# Predictions of a model fitted to DFT for materials that may not exist (not calculations)

Formula	Functional	Remark	Effective work function [eV]
crystalline MoTa/a-Al2O3 interface	ML-DFT (r2SCAN)	a learned potential made the glass; this method failed a lab check	4.15
HfV/a-HfSiO4 interface, with 7 O/nm² at the interface	ML-DFT (r2SCAN)	a learned potential made the glass; this method failed a lab check	3.90
Au3W/a-Al2O3 interface	ML-DFT (r2SCAN)	a learned potential made the glass; this method failed a lab check	4.72
NbCa/a-HfSiO4 interface	ML-DFT (r2SCAN)	a learned potential made the glass; this method failed a lab check	3.66
Sc3Rh on amorphous ZrO2	ML-DFT (r2SCAN)	a learned potential made the glass; this method failed a lab check	3.58
Ta3Ga/a-Al2O3 interface	ML-DFT (r2SCAN)	a learned potential made the glass; this method failed a lab check	3.98
crystalline PbZn on amorphous HfO2	ML-DFT (r2SCAN)	a learned potential made the glass; this method failed a lab check	4.03
Zr3Os/a-HfSiO4 interface	ML-DFT (r2SCAN)	a learned potential made the glass; this method failed a lab check	3.90